# Estimates from a network trained on simulations for known or invented materials (not simulated directly)

[an ML model of the study of a defect (r2SCAN+rVV10, against HSE06's band edges)] InSb (P6₃mc), Hᵢ center (remark: further charges may be stable): defect's formation energy in mid-gap, under the growth that favours it = 1.80 eV
[an ML model of the study of a defect (r2SCAN+rVV10, against HSE06's band edges)] AgZnInSe₃ (Cm), Hᵢ center (remark: further charges may be stable): defect's formation energy in mid-gap, under the growth that favours it = 1.35 eV
[ML-r2SCAN with HSE06 band edges] ordered BeSiAs₁.₅P₀.₅ (C2), V(As) center, in the growth that favours it most (remark: further charges may be stable): formation energy with Fermi level in mid gap = 2.69 eV
[ML-r2SCAN+rVV10 with HSE06 band edges] ordered AlSb₀.₇₅As₀.₂₅ (P-43m), Mg(Al) center, in the growth that favours it most (remark: further charges may be stable): formation energy with Fermi level in mid gap = 0.44 eV